A fitted model's guesses (not calculations)

[ML-r2SCAN with HSE06's shift] amorphous Al-Hf-O-N (cation ratio Al:Hf = 88:12, N/(N+O) = 0.49) (remark: a learned potential made the glass; this method failed a lab check): index of refraction at 633 nm = 1.973